Surrogate-model predictions

1. 4H-SiC in P63mc, S replacing a Si atom beside Mg on the Si site: ML-predicted HSE06 equilibrium binding energy at mid-gap 2.13 eV
2. HfO2, 0 state of Se_O bound to a nearest-neighbour O vacancy, monoclinic: surrogate HSE06 activation energy for migration 3.27 eV
3. α-quartz SiO2, O at a Si site beside Na on the Si site: estimated HSE06 binding energy (positive if they attract) (Na_Si(-2) + O_Si(0) → Na_Si–O_Si(-2)) 2.83 eV
4. LaAlO3, As(i) in the +1 charge state, rhombohedral: ML-r2SCAN kinetic barrier to long-range diffusion 1.37 eV
5. bulk 2H-WS2, Ta substituting for W and Mo at a site normally held by W on neighbouring sites: estimated HSE06 binding energy of the complex formed via Mo_W(0) + Ta_W(-1) → Mo_W–Ta_W(-1) -0.16 eV
6. θ-Al2O3, F on O's site next to Ge on Al's site: surrogate HSE06 binding energy in the neutral charge state 3.29 eV
7. wurtzite AlN, Ge on Al's site next to W on Al's site: ML-HSE06 pair binding energy (Ge_Al(-1) + W_Al(-1) → Ge_Al–W_Al(-2)) 0.6 eV
8. InGaZnO4 in P2/m, substitutional Na on the Zn site and interstitial O on neighbouring sites, an ordered alloy: ML-estimated HSE06 equilibrium binding energy at mid-gap 0.32 eV
9. ZnSe in F-43m, Sr hopping via vacancies, zinc-blende, on Zn's site, paired with a vacancy of Zn, charge -2: ML-estimated r2SCAN energy barrier for diffusion (excluding formation) 1.72 eV
10. bixbyite Y2O3, substitutional nitrogen on the oxygen sublattice paired with an extra, interstitial iron atom: ML-predicted HSE06 (remark: shallow levels aren't counted) location of ε(+7/+5) above the valence band edge 0.49 eV
11. NiSi2, W on the Ni site paired with a Ni vacancy, fluorite-type: estimated r2SCAN hopping barrier for long-range diffusion 3.3 eV
12. orthorhombic Si2N2O, one Mg atom in place of a host Si atom with the F-on-O substitution as its nearest neighbour: ML-HSE06 equilibrium binding energy at the conduction band's bottom -0.64 eV
13. rutile TiO2 in P42/mnm, P occupying one Ti site adjacent to the P-on-O substitution: estimated HSE06 binding energy in the neutral charge state 2.34 eV
14. cubic diamond (C), Cl_C-Ge_C complex: ML-estimated HSE06 binding energy of the pair in charge state 0 0.55 eV
15. bixbyite In2O3, substitutional Ga on the In sublattice beside an As atom occupying an O site: ML-HSE06 complex binding energy with E_F at the host's own trapped hole's level 0.94 eV
16. wurtzite GaN, 1NN complex of interstitial Li with a vacancy left by a missing Ga atom: ML-HSE06 binding energy (positive if they attract) (v_Ga(-1) + Li_i(+1) → v_Ga–Li_i(0)) 1.84 eV
17. rock-salt MgO, Te-on-O substitution in the first coordination shell of one Co atom in an interstitial position: ML-estimated HSE06 association energy for Te_O(0) + Co_i(+2) → Te_O–Co_i(+2) 0.44 eV
18. GeO2 in P42/mnm, B_int^+3, rutile: surrogate r2SCAN diffusion barrier 0.95 eV
19. monoclinic Ga2O3, Si-on-Ga substitution adjacent to substitutional Ta on the Ga site: ML-HSE06 binding energy (positive if they attract) (Si_Ga(+1) + Ta_Ga(+1) → Si_Ga–Ta_Ga(+2)) -0.28 eV
20. HfZrO4 in Pc, Y on Zr's site next to a vacancy of Hf, an ordered alloy: surrogate HSE06 (remark: shallow levels aren't counted) ε(+1/0) above the valence band maximum 0.71 eV
21. wurtzite ZnO, Cl on the O site paired with Si on the Zn site: ML-predicted HSE06 E_B (neutral) -1.72 eV
22. cubic InP in F-43m, O_i defect and a single P vacancy on neighbouring sites: ML-HSE06 (remark: shallow levels aren't counted) ε(+3/+1) − E_V 0.06 eV
23. 2H-MoS2 in P63/mmc, substitutional Be on the Mo site and substitutional N on the S site on neighbouring sites: ML-HSE06 binding energy (positive if they attract) (Be_Mo(-1) + N_S(-1) → Be_Mo–N_S(-2)) -0.11 eV
24. zinc-blende Si0.5Ge0.5, complex of a zirconium substitutional on germanium and interstitial vanadium, ordered mixed crystal: estimated HSE06 binding energy (positive if they attract) (Zr_Ge(0) + vanadium_i(+2) → Zr_Ge–vanadium_i(+2)) 0.44 eV
25. BAs, Be substituting B and migrating via a B vacancy with charge +2, zinc-blende: ML-r2SCAN hopping barrier for long-range diffusion 3.07 eV
26. As1 Ga1, interstitial vanadium diffusion, net charge 0: ML-estimated r²SCAN migration barrier 1.23 eV
27. tetragonal SrTiO3, 0 state of vacancy-assisted Te on O sites (with V_O): ML-predicted r2SCAN migration barrier 2.4 eV
28. AlAs in F-43m, interstitial zirconium diffusion, zinc-blende, charge +1: estimated r2SCAN activation energy for migration 2.16 eV
29. hexagonal La2O3, As_La + V_La complex in the -1 charge state: surrogate HSE06 rate-limiting migration barrier 2.14 eV
30. β-Si3N4 in P63/m, interstitial C and Sn occupying one Si site on neighbouring sites: ML-predicted HSE06 binding energy with pair and constituents neutral 0.47 eV